Calculated results with some random noise added

- polar orthorhombic HfO2, Al_Hf-Sr_Hf complex: approximate HSE06 (remark: the host may rearrange around Al_Hf–Sr_Hf(0); the host may rearrange around Al_Hf–Sr_Hf(-1)) ε(0/-1) referenced to the valence band edge 1.15 eV